Estimates for ideal, clean interfaces

{"formula": "TaNi3 (001)/AlPO4 (0001) interface", "xc": "estimated r²SCAN+rVV10", "remark": "this method failed a lab check: work of separation", "work per unit area to separate the interface into two free surfaces [J/m2]": 1.58}
{"formula": "Cu (111)/NiSb2 (010) interface", "xc": "estimated r²SCAN+rVV10", "work per unit area to separate the interface into two free surfaces [J/m2]": 1.78}
{"formula": "ErMg (100)/Li2S (110) interface", "xc": "estimated r²SCAN+rVV10", "remark": "this method failed a lab check: work of separation", "work per unit area to separate the interface into two free surfaces [J/m2]": 0.97}
{"formula": "P6/mmm YB2(10-11) on I4/mmm OsAl2(001)", "xc": "estimated r²SCAN+rVV10", "remark": "this method failed a lab check: work of separation", "work per unit area to separate the interface into two free surfaces [J/m2]": 2.52}